# Learned estimates of DFT results for possibly hypothetical materials (not calculations)

## NdAlO3(01-12) (R-3c)/Ga2O3(100) (C2/m) interface
ML-r²SCAN+rVV10 with HSE06 band edges results
remark: 4f levels left out
valence band offset of NdAlO3 with respect to Ga2O3: 1.2 eV

## CdSnAg2Te3S in Cm
ML-r²SCAN+rVV10 results
estimated band gap: 0.2 eV

## In2CaO4 in Fd-3m, N_O, defect formation energy minimized over growth conditions
ML-r²SCAN with HSE06 band edges results
remark: further charges may be stable
E_form (E_F at midgap): 3.2 eV

## LaTe3S in P4/nmm
ML-r²SCAN+rVV10 results
heat of formation: -1.1 eV per atom